# Surrogate-model predictions for possibly hypothetical materials (not calculations)

cubic SrHg(110) grown on trigonal Sb$_{2}$Te(0001) | ML-r²SCAN+rVV10 (remark: this method failed a lab check) | work of separation: 1.10 J/m²
cubic cuprous oxide (111) grown on cubic calcium telluride (100) | ML-r²SCAN+rVV10 (remark: this method failed a lab check) | work of separation: 1.13 J/m²